Machine-learning estimates, not calculations

hexagonal lanthanum(III) oxide, pair made of oxygen-site carbon and lanthanum-site copper (CO–CuLa) | ML-estimated HSE06 | binding energy (positive if they attract) (Fermi level at mid-gap): 3.35 eV
4H-silicon carbide, pair made of silicon-site antimony and a fluorine interstitial defect (Sb_{Si}–F_{i}) | ML-HSE06 | binding energy (positive if they attract) (between neutral defects): 3.73 eV
hafnium dioxide [Pca2_1], pair made of hafnium-site carbon and hafnium-site iron (CHf–FeHf) | ML-estimated HSE06 | binding energy (positive if they attract) (C_Hf(+2) + Fe_Hf(+1) → C_Hf–Fe_Hf(+3)): 0.36 eV
diamond (carbon), pair made of a substitutional sulfur dopant and a nickel interstitial defect (S_{C}–Ni_{i}) | ML-HSE06 | binding energy (positive if they attract) (between neutral defects): 2.37 eV
Si2N2O [Cmc21], Se migration by the interstitial mechanism, orthorhombic, charge -2 | surrogate r²SCAN | migration barrier: 0.89 eV
InGaZnO4 [P2/m], Mn on Ga's site next to interstitial H, an ordered alloy | ML-predicted HSE06 | binding energy (positive if they attract) (Mn_Ga(0) + H_i(+1) → Mn_Ga–H_i(+1)): 0.14 eV
bixbyite scandium(III) oxide [Ia-3], vacancy-mediated carbon diffusion on the oxygen sublattice, neutral | surrogate r²SCAN | migration barrier: 2.34 eV
silicon, pair made of a chromium interstitial defect and a fluorine interstitial defect (Cr_{i}–F_{i}) | ML-HSE06 | binding energy (positive if they attract) (between neutral defects): 1.73 eV
monoclinic zirconium oxide, pair made of oxygen-site fluorine and zirconium-site tungsten (FO–WZr) | ML-estimated HSE06 | binding energy (positive if they attract) (F_O(+1) + W_Zr(-1) → F_O–W_Zr(0)): 0.3 eV
α-stannous oxide, pair made of tin-site zirconium and a nitrogen interstitial defect (Zr_{Sn}–N_{i}) | estimated HSE06 (remark: shallow levels aren't counted) | transition level above valence band (+1/-1): 0.33 eV
α-aluminium oxide [R-3c], pair made of aluminum-site indium and aluminum-site lithium (InAl–LiAl) | surrogate HSE06 (remark: shallow levels aren't counted) | transition level above valence band (+2/+1): 0.14 eV
wurtzite AlN [P63mc], As on N's site next to As on N's site | estimated HSE06 | binding energy (positive if they attract) (between neutral defects): 0.03 eV
BN [F-43m], La migration by the vacancy mechanism, zinc-blende, on B's site, paired with a vacancy of B, charge -3 | surrogate r²SCAN | migration barrier: 4.01 eV
alpha-quartz germanium oxide [P3_121], pair made of germanium-site iron and a beryllium interstitial defect (Fe_{Ge}–Be_{i}) | surrogate HSE06 | binding energy (positive if they attract) (Fe_Ge(-1) + Be_i(+2) → Fe_Ge–Be_i(+1)): 2.23 eV
rhombohedral lanthanum aluminum oxide [R-3c], pair made of aluminum-site magnesium and lanthanum-site zinc (MgAl–ZnLa) | surrogate HSE06 | binding energy (positive if they attract) (Mg_Al(-1) + Zn_La(-3) → Mg_Al–Zn_La(-4)): -0.23 eV
2H-MoS2 [P63/mmc], Nb on Mo's site next to interstitial Fe | ML-estimated HSE06 | binding energy (positive if they attract) (between neutral defects): 1.8 eV